Machine-learning estimates, not calculations

## ZnTe [F-43m], single Zn vacancy in the first coordination shell of the As_Te substitutional defect
ML-estimated HSE06 results
remark: shallow levels aren't counted
distance of the 0/-1 level below the conduction band: 1.88 eV

## zinc-blende GaP, W on Ga's site next to interstitial Be
surrogate HSE06 results
remark: shallow levels aren't counted
distance of the +1/0 level below the conduction band: 0.81 eV